Task: estimate the ML-HSE06 + spin-orbit coupling result for In0.25Al0.125Ga0.625As/AlAs on ZnTe(001) (remark: this method failed a lab check).
Answer: valence-band edge of In0.25Al0.125Ga0.625As above that of AlAs 0.40 eV